Calculated results with some random noise added

formula & symmetry & case & theory & E_C − ε(0/-1) [eV] \\
\hline
diamond cubic Si & Fd-3m & substitutional Ag on the Si sublattice & approximate HSE06 & 0.52 \\